Calculated results with some random noise added

monoclinic HfO2, nearest-neighbor pair of an O vacancy and a Zr atom occupying a Hf site by approximate HSE06 → transition level for +2/+1 relative to the VBM 4.58 eV